Learned estimates of DFT results for materials that may not exist (not first-principles results).

* trigonal Lu₂O₂(CN₂) in P3̄m1, (0001) facet, from the bulk band edges: ML-r²SCAN ionization potential 6.27 eV
* tetragonal MgAs₂ in I4₁22, (101) facet, from the bulk band edges: ML-HSE ionization potential 5.12 eV
* tetragonal In₂IrO₆ in P4₂/mnm, (100) facet, from the bulk band edges: ML-r²SCAN ionization potential 7.17 eV
* Mg2HfSnN4 in I-4, (210) surface, from the bulk band edges: ML-r²SCAN ionization potential 5.18 eV
* orthorhombic Cs₃IO₅ in Cmcm, (110) facet, from the bulk band edges: ML-HSE ionization potential 4.77 eV
* orthorhombic NaTiO(BO₃) in Pnma, (210) facet, from the bulk band edges: ML-HSE ionization potential 7.51 eV
* monoclinic AlNbO₄ (aluminum niobate) in P2₁/m, (101̄) facet, from the bulk band edges: ML-r²SCAN ionization potential 7.55 eV
* monoclinic Cu₂Al₂O₅ in P2/c, (010) facet, from the bulk band edges: ML-r²SCAN ionization potential 5.98 eV
* tetragonal MgMnSe₂ in P4/mmm, (111) facet, from the bulk band edges: ML-HSE ionization potential 5.37 eV
* trigonal Lu₃MgZrN₅ in P3m1, (011̄2) facet, from the bulk band edges: ML-HSE ionization potential 4.00 eV
* triclinic PdHgF₆ in P1̄, (001) facet, from the bulk band edges: ML-HSE ionization potential 10.15 eV
* monoclinic La₃SmFe₄O₁₂ in Pm, (010) facet, from the bulk band edges: ML-r²SCAN+U (remark: 4f levels left out) ionization potential 5.85 eV
* monoclinic K₂VSbSe₂S₃ in P2₁/m, (101̄) facet, from the bulk band edges: ML-HSE ionization potential 5.37 eV
* cubic Sr₄B₆O₁₃ in I4̄3m, (110) facet, from the bulk band edges: ML-HSE ionization potential 6.12 eV
* NiSi2O5 in P-1, (010) surface, from the bulk band edges: ML-HSE ionization potential 8.20 eV
* Rb2Sr(SeO4)2 in R-3m, (0001) surface, from the bulk band edges: ML-r²SCAN ionization potential 5.47 eV
* trigonal LaGaZrO₆ in P3̄1c, (0001) facet, from the bulk band edges: ML-r²SCAN ionization potential 5.54 eV
* BaAg2O2 in I41/amd, (001) surface, from the bulk band edges: ML-r²SCAN ionization potential 3.98 eV
* monoclinic BaIn₂Se₄ in P2₁/c, (011) facet, from the bulk band edges: ML-HSE ionization potential 5.93 eV
* P2TeSe2 in C2/m, (201) surface, from the bulk band edges: ML-r²SCAN+rVV10 ionization potential 5.13 eV
* cubic SbB₃O₆ in Pa3̄, (110) facet, from the bulk band edges: ML-r²SCAN ionization potential 7.96 eV
* monoclinic Mg₃Ga₂P₄ in C2/c, (101) facet, from the bulk band edges: ML-HSE ionization potential 4.63 eV
* triclinic Sr₃NpTaFeO₉ in P1, (011̄) facet, from the bulk band edges: ML-r²SCAN ionization potential 3.76 eV
* orthorhombic SnS (tin monosulfide) in Pnma, (100) facet, from the bulk band edges: ML-HSE ionization potential 4.75 eV
* K3Ba2NpO6 in C2/m, (001) surface, from the bulk band edges: ML-r²SCAN ionization potential 1.72 eV
* cubic Ra₂MgMoO₆ in Fm3̄m, (110) facet, from the bulk band edges: ML-r²SCAN+U ionization potential 6.05 eV
* orthorhombic BiP₅O₁₄ in Pnma, (110) facet, from the bulk band edges: ML-r²SCAN ionization potential 9.17 eV
* triclinic C₂H₁₆S₄O₁₈Ac₂U₂ in P1̄, (011̄) facet, from the bulk band edges: ML-HSE ionization potential 7.12 eV
* rhombohedral Zr₇Mo₇O₃₀ in R3̄, (112̄0) facet, from the bulk band edges: ML-HSE ionization potential 5.83 eV
* Tb4N2Se3 in C2/m, (001) surface, from the bulk band edges: ML-r²SCAN (remark: 4f levels left out) ionization potential 5.59 eV
* monoclinic Zn₂Ta₂O₇ in C2/m, (010) facet, from the bulk band edges: ML-r²SCAN ionization potential 7.36 eV
* trigonal BiTiSbO₆ in P312, (21̄1̄2) facet, from the bulk band edges: ML-HSE ionization potential 7.00 eV